Surrogate-model predictions

Crystal & Theory & Remark & W_sep [J m⁻²] \\
\hline
P6422 TaSi2(10-10) on I4/mmm Pt2Si(100) & surrogate r2SCAN+rVV10 & - & 3.16 \\
CoPt(100)/TiB₂(10-11) interface & surrogate r2SCAN+rVV10 & - & 4.41 \\
Ti₃AlC(111)/Ba₅Nb₄O₁₅(0001) interface & surrogate r2SCAN+rVV10 & this method failed a lab check: work of separation & 2.07 \\
AlNbO₄(001)/AlInN₂(110) [wurtzite (10-10)] interface & surrogate r2SCAN+rVV10 & - & 1.67 \\
LuRh₂(110)/YNiSb(110) interface & surrogate r2SCAN+rVV10 & this method failed a lab check: work of separation & 2.85 \\
Pm-3m YB6(111) on Pm-3m ScAl3(111) & surrogate r2SCAN+rVV10 & - & 3 \\
P63/mmc Hf(10-11) on Fm-3m PrH2(110) & surrogate r2SCAN+rVV10 & - & 2.01 \\
P21/m HfSe3(001) on I4/mmm Sr3Ti2O7(001) & surrogate r2SCAN+rVV10 & - & 0.39 \\
BaMoO₃(100)/LaH₂(111) interface & surrogate r2SCAN+rVV10 & - & 2.1 \\
body-centered cubic W(110)/ThCl₄(101) interface & surrogate r2SCAN+rVV10 & this method failed a lab check: work of separation & 0.7 \\
Pm-3n V3Sb(111) on Fm-3m Pt(111) & surrogate r2SCAN+rVV10 & - & 5.11 \\
Fd-3m HfW2(100) on Fd-3m SrPd2(110) & surrogate r2SCAN+rVV10 & - & 3.64 \\
I4/mmm Gd2BiO2(001) on Cmmm BiTi8O7(010) & surrogate r2SCAN+rVV10 & - & 2.81 \\
TaN(10-10) (P-62m)/K₂SnCl₆(111) interface & surrogate r2SCAN+rVV10 & this method failed a lab check: work of separation & 2.02 \\
Cmcm CrB(021) on Pbam Ca2SnO4(010) & surrogate r2SCAN+rVV10 & this method failed a lab check: work of separation & 3.68 \\
hexagonal BN(0001)/BaMg₂As₂(0001) interface & surrogate r2SCAN+rVV10 & - & 0.32 \\
orthorhombic perovskite-structured LaGaO₃(120)/Cu(001) interface & surrogate r2SCAN+rVV10 & this method failed a lab check: a work of adhesion's change between two substrates & 1.19 \\
Tc(0001)/Nb₂AlC(10-10) interface & surrogate r2SCAN+rVV10 & - & 3.04 \\
CoAl(110) on LaAlO3(10−10) (rhombohedral perovskite structure) & surrogate r2SCAN+rVV10 & this method failed a lab check: a work of adhesion's change between two substrates & 1.11 \\
ScGe₂(010)/LaSF(101) interface & surrogate r2SCAN+rVV10 & this method failed a lab check: work of separation & 1.36 \\
Cu(100)/CuAu(001) interface & surrogate r2SCAN+rVV10 & - & 3.45 \\
P-3m1 CaO2H2(0001) on F-43m GaP(111)B & surrogate r2SCAN+rVV10 & - & 0.59 \\
K(110) on Ta-ended TaN(0001) (ε-TaN structure) & surrogate r2SCAN+rVV10 & this method has passed no lab check, and failed one on pairs that react & 1.67 \\
WS₂(0001)/FeSi(100) interface & surrogate r2SCAN+rVV10 & - & 0.85 \\